ML estimates for real and hypothetical materials (not simulated directly).

At the ML-r2SCAN+rVV10 level, the tetragonal Ba<sub>2</sub>ZrO<sub>4</sub>(001)/orthorhombic YAlO<sub>3</sub>(001) interface (remark: this method failed a lab check) shows a work of separation of 1.11 J m-2.
At the ML-r2SCAN+rVV10 level, the cubic SrTiO<sub>3</sub>(100)/413 MAX phase AlTi<sub>4</sub>N<sub>3</sub>(0001) interface (remark: this method failed a lab check) shows a work of separation of 3.25 J m-2.
At the ML-r2SCAN+rVV10 level, Fm-3m NbN(100) on I41/a SrWO4(001) (remark: this method failed a lab check) shows a work of separation of 1.09 J m-2.
At the ML-r2SCAN+rVV10 level, the hexagonal TaB<sub>2</sub>(0001)/chalcopyrite CaGeN<sub>2</sub>(110) interface (remark: this method failed a lab check) shows a work of separation of 3.11 J m-2.
According to ML-r2SCAN+rVV10, P42/mnm SnO2(100) on Fdd2 Sr3P4(100), fit 3 (remark: this method failed a lab check) has a work of separation of 1.58 J m-2.
At the ML-r2SCAN+rVV10 level, the perovskite NdScO<sub>3</sub>(101)/tetragonal Ca<sub>2</sub>ZnN<sub>2</sub>(001) interface (remark: this method failed a lab check) shows a work of separation of 1.76 J m-2.
At the ML-r2SCAN+rVV10 level, Pnma SrTa2O6(100) on I-42d CuInSe2(110) (remark: this method failed a lab check) shows a work of separation of 0.79 J m-2.
At the ML-r2SCAN+rVV10 level, the rock-salt KI(100)/cubic CsF(110) interface (remark: this method failed a lab check) shows a work of separation of 0.28 J m-2.
At the ML-r2SCAN+rVV10 level, the hexagonal MoSe<sub>2</sub>(0001)/tetragonal Cr<sub>5</sub>B<sub>3</sub>(112) interface (remark: this method failed a lab check) shows a work of separation of 1.66 J m-2.
At the ML-r2SCAN+rVV10 level, P63/mmc MoS2(0001) on I4/mcm SrS2(001), fit 2 (remark: this method failed a lab check) shows a work of separation of 0.21 J m-2.
At the ML-r2SCAN+rVV10 level, P41212 SiO2(100) on P63/mmc Sr(0001) (remark: this method failed a lab check) shows a work of separation of 3.12 J m-2.
At the ML-r2SCAN+rVV10 level, the pyrochlore La<sub>2</sub>Zr<sub>2</sub>O<sub>7</sub>(110)/cubic GaAs(111)A interface, lattice match 2 (remark: this method failed a lab check) shows a work of separation of 0.94 J m-2.
According to ML-r2SCAN+rVV10, the cubic LaPt<sub>2</sub>(111)/α-AlAsO<sub>4</sub>(01-12) interface (remark: this method failed a lab check) has a work of separation of 3.14 J m-2.
At the ML-r2SCAN+rVV10 level, the cubic ErSb(100)/tetragonal BaAu<sub>2</sub>O<sub>4</sub>(112) interface (remark: this method failed a lab check) shows a work of separation of 2.97 J m-2.
At the ML-r2SCAN+rVV10 level, the hexagonal MoSe<sub>2</sub>(0001)/orthorhombic TlF(100) interface (remark: this method failed a lab check) shows a work of separation of 0.30 J m-2.
According to ML-r2SCAN+rVV10, the cubic SrF<sub>2</sub>(110)/hexagonal Ru(10-10) interface, lattice match 4 (remark: this method failed a lab check) has a work of separation of 0.92 J m-2.
At the ML-r2SCAN+rVV10 level, the tetragonal MgF<sub>2</sub>(101)/tetragonal ZrO<sub>2</sub>(100) interface, lattice match 4 (remark: this method failed a lab check) shows a work of separation of 1.02 J m-2.
At the ML-r2SCAN+rVV10 level, the orthorhombic HfSi<sub>2</sub>(010)/tetragonal FePt(101) interface (remark: this method failed a lab check) shows a work of separation of 4.03 J m-2.
At the ML-r2SCAN+rVV10 level, the eulytite-type Bi<sub>4</sub>Ge<sub>3</sub>O<sub>12</sub>(100)/monoclinic Ba<sub>2</sub>ZnO<sub>3</sub>(001) interface (remark: this method failed a lab check) shows a work of separation of 1.31 J m-2.
According to ML-r2SCAN+rVV10, the D022 NbGa<sub>3</sub>(101)/c-BN(110) interface (remark: this method failed a lab check) has a work of separation of 1.31 J m-2.
According to ML-r2SCAN+rVV10, Pm-3m VTc(111) on P4/nmm BaHCl(001) (remark: this method failed a lab check) has a work of separation of 0.89 J m-2.
According to ML-r2SCAN+rVV10, the orthorhombic Nb<sub>5</sub>B<sub>6</sub>(010)/orthorhombic InBr(010) interface (remark: this method failed a lab check) has a work of separation of 1.67 J m-2.
According to ML-r2SCAN+rVV10, the MoSi2-type OsAl<sub>2</sub>(001)/rhombohedral Al<sub>2</sub>O<sub>3</sub>(01-12) interface (remark: this method failed a lab check) has a work of separation of 1.76 J m-2.
According to ML-r2SCAN+rVV10, the orthorhombic LaAsTe(100)/cubic LaRu<sub>2</sub>(111) interface (remark: this method failed a lab check) has a work of separation of 2.13 J m-2.